Machine-learning estimates, not calculations

| Compound | Space group | Case | Method | Remark | Result |
|---|---|---|---|---|---|
| wurtzite ZnO | P63mc | Ag on Zn's site next to Ni on Zn's site | ML-predicted HSE06 | - | binding energy E_b (neutral defects, positive if bound) 0.22 eV |
| AlN | - | interstitial platinum (Ptᵢ) diffusion, singly positive | ML-estimated r²SCAN | - | migration barrier 1.1 eV |
| monoclinic HfO₂ | P2₁/c | Mg_Hf-Oᵢ pair | ML-predicted HSE06 | - | binding energy E_b (neutral defects, positive if bound) 1.41 eV |
| α-Al₂O₃ | - | complex formed by a vacant aluminum site and a vanadium interstitial defect | ML-predicted HSE06 | - | binding energy E_b (Va_Al³⁻ + vanadiumᵢ²⁺ -> (Va_Al-vanadiumᵢ)⁻, positive if bound) 4.05 eV |
| CuAu-I ordered InGaAs2 | P-4m2 | C on As's site next to interstitial vanadium (V, which isn't a vacancy), an ordered alloy | surrogate HSE06 | shallow levels aren't counted | transition level ε(+/2+) measured down from the CBM 0.3 eV |
| MgO | - | Va_O-Cuᵢ pair | ML-predicted HSE06 | shallow levels aren't counted | transition level ε(0/+) measured from the VBM 5.97 eV |
| anatase TiO2 | I41/amd | Se on O's site next to interstitial O | ML-predicted HSE06 | - | binding energy E_b (Se_O⁰ + Oᵢ⁰ -> (Se_O-Oᵢ)⁰, positive if bound) 0.35 eV |
| 3C-SiC | F4̄3m | Cuᵢ-Nᵢ pair | surrogate HSE06 | - | binding energy E_b (Fermi level in the middle of the gap, positive if bound) 1.07 eV |
| bixbyite Y₂O₃ | - | interstitial sodium (Naᵢ) diffusion, singly positive | ML-r²SCAN | - | migration barrier 1.41 eV |
| alpha-quartz SiO2 | P3221 | Al on Si's site next to interstitial Li | ML-HSE06 | - | binding energy E_b (Fermi level at the conduction band minimum, positive if bound) -0.27 eV |
| monoclinic ZrO₂ | - | zirconium-vacancy-assisted migration of zirconium-site manganese, singly negative | surrogate r²SCAN | - | migration barrier 2.91 eV |
| GaN | - | C_Ga-Hf_Ga pair | ML-estimated HSE06 | - | binding energy E_b (neutral defects, positive if bound) 0.73 eV |
| beta-Ga₂O₃ | C2/m | Cl_O-Sb_Ga pair | ML-estimated HSE06 | shallow levels aren't counted | transition level ε(+/3+) measured from the VBM 2.82 eV |
| tetragonal SrTiO₃ | - | Ga_Ti-Lu_Sr pair | ML-HSE06 | - | binding energy E_b (neutral defects, positive if bound) 2.99 eV |
| SnO2 | P42/mnm | Re migration by the interstitial mechanism, rutile, charge +3 | surrogate r²SCAN | - | migration barrier 1.42 eV |
| CdTe | - | As_Cd-Ta_Cd pair | estimated HSE06 | - | binding energy E_b (As_Cd⁻ + Ta_Cd⁺ -> (As_Cd-Ta_Cd)⁰, positive if bound) 0.49 eV |
| orthorhombic Si₂N₂O | - | nitrogen-vacancy-assisted migration of nitrogen-site arsenic, triply positive | ML-predicted r²SCAN | - | migration barrier 3.72 eV |
| ordered crystalline InGaZnO₄ | - | interstitial cobalt (Coᵢ) diffusion, triply positive | ML-predicted r²SCAN | - | migration barrier 1.16 eV |
| CaF₂ | Fm3̄m | K_Ca-Na_Ca pair | ML-estimated HSE06 | shallow levels aren't counted | transition level ε(2−/−) measured from the VBM 1.98 eV |
| cubic Sc2O3 | Ia-3 | Ga on Sc's site next to N on O's site | ML-predicted HSE06 | shallow levels aren't counted | transition level ε(3+/4+) measured from the VBM 1.12 eV |
| HfZrO₄ | Pc | Al_Hf-Ca_Zr pair, an ordered alloy | ML-predicted HSE06 | - | binding energy E_b (Al_Hf⁻ + Ca_Zr⁰ -> (Al_Hf-Ca_Zr)⁻, positive if bound) 1.13 eV |
| molybdenite (MoS₂) | P6₃/mmc | F_S-Li_Mo pair | ML-estimated HSE06 | - | binding energy E_b (neutral defects, positive if bound) 2.37 eV |
| zinc-blende GaAs | F-43m | Ba on Ga's site next to Te on As's site | ML-HSE06 | shallow levels aren't counted | donor ionization energy (0/+) 1.25 eV |
| GaP | - | Cuᵢ-Nᵢ pair | ML-HSE06 | shallow levels aren't counted | transition level ε(0/+) measured from the VBM 0.45 eV |